Machine-learning estimates, not calculations

With ML-predicted r2SCAN+rVV10, we obtain for Ti3O (10-10) on a SrPd5 (11-21) substrate a work of separation of 3.85 J/m².

Calculations on R3m MoS2(0001) on Pbam Bi2Al4O9(100) with ML-predicted r2SCAN+rVV10 yield a work of separation of 0.17 J/m².

Calculations on Cu2CdSiTe4 (110) on an As2Se3 (010) substrate with ML-predicted r2SCAN+rVV10 yield a work of separation of 0.32 J/m².

With ML-predicted r2SCAN+rVV10, we obtain for Pd13Te3 (111) on a Fe4N (111) substrate a work of separation of 3.54 J/m².

Calculations on I41md NbP(001) on Pm-3m CsBr(100) with ML-predicted r2SCAN+rVV10 (remark: this method failed a lab check: work of separation) yield a work of separation of 0.72 J/m².

With ML-predicted r2SCAN+rVV10, we obtain for P6/mmm CoSn(0001) on Fm-3m Pd(111) a work of separation of 3.73 J/m².

Calculations on Bi2Te2S (0001) on a PrCuS2 (001) substrate with ML-predicted r2SCAN+rVV10 yield a work of separation of 0.27 J/m².

Calculations on Ti3InN (100) on a Li2CeP2 (10-11) substrate with ML-predicted r2SCAN+rVV10 (remark: this method failed a lab check: work of separation) yield a work of separation of 1.95 J/m².

Calculations on I4/m Zr5Te4(110) on I41md NbAs(001) with ML-predicted r2SCAN+rVV10 yield a work of separation of 2.31 J/m².

Calculations on I4/m Hf5Te4(100) on R-3m Y2C(10-14) with ML-predicted r2SCAN+rVV10 yield a work of separation of 0.98 J/m².

With ML-predicted r2SCAN+rVV10, we obtain for P63/mmc Mg(10-11) on Pnnm Pd2B(101) a work of separation of 2.64 J/m².

Calculations on I-42d CuInSe2(101) on Im-3 IrAs3(110) with ML-predicted r2SCAN+rVV10 yield a work of separation of 1 J/m².

Calculations on LaTe (100) on a Ni3C (10-14) substrate with ML-predicted r2SCAN+rVV10 yield a work of separation of 2.47 J/m².

With ML-predicted r2SCAN+rVV10, we obtain for Pm-3m YPt3(110) on Pm-3m ThRh3(110) a work of separation of 4.89 J/m².

With ML-predicted r2SCAN+rVV10, we obtain for I-42d MgGeP2(110) on C2/m HgCdO2(100) a work of separation of 1.5 J/m².

With ML-predicted r2SCAN+rVV10, we obtain for Ir2Si (001) on a Gd2BiO2 (001) substrate a work of separation of 3.4 J/m².

With ML-predicted r2SCAN+rVV10, we obtain for InPS4 (100) on a SiS2 (100) substrate a work of separation of 0.27 J/m².

Calculations on NaI (110) on an YBO3 (100) substrate with ML-predicted r2SCAN+rVV10 yield a work of separation of 1.08 J/m².

Calculations on Mn5Ge3 (10-10) on a TiSi2 (010) [Cmcm] substrate with ML-predicted r2SCAN+rVV10 yield a work of separation of 2.73 J/m².

With ML-predicted r2SCAN+rVV10, we obtain for CaMg2As2 (0001) on a CsCuO (110) substrate a work of separation of 0.51 J/m².

With ML-predicted r2SCAN+rVV10, we obtain for YbIn (110) on a BaZnOS (110) substrate (remark: this method failed a lab check: work of separation) a work of separation of 1.7 J/m².

Calculations on cubic CdS (100) on a Ba2MgWO6 (100) substrate with ML-predicted r2SCAN+rVV10 yield a work of separation of 1.2 J/m².

Calculations on PaN (111) on a Pt (111) substrate with ML-predicted r2SCAN+rVV10 yield a work of separation of 6 J/m².

With ML-predicted r2SCAN+rVV10, we obtain for Im-3m Ta(110) on P21/c HfO2(11-1) (remark: this method failed a lab check: work of separation) a work of separation of 2.09 J/m².